Values estimated by a neural network

compound  symmetry  functional  remark  result
Bi₂ZnSe₄  C2/m  ML-r2SCAN  -  electronic part of the relative permittivity at the r²SCAN level 12.9
Ta₃InB₄S₂(041)  Pbam  ML-r2SCAN  -  workfunction 4.45 eV
VN(100) (Fm3̄m) on SrTiO₃(110) (Pm3̄m)  -  ML-r2SCAN+rVV10 with HSE06 band edges  this method failed a lab check  n-type Schottky barrier 0.10 eV
Ag₃Y/amorphous SiO₂ stack  -  ML-r2SCAN  a learned potential made the glass; this method failed a lab check  EWF 3.60 eV